Estimated by a model fitted to DFT

Gallium-site carbon neighboring oxygen-site sulfur (CGa–SO) in β-gallium sesquioxide (C2/m) was studied in ML-DFT-HSE06 (remark: shallow levels aren't counted), where its transition level below conduction band (+5/+3) equals 3.04 eV.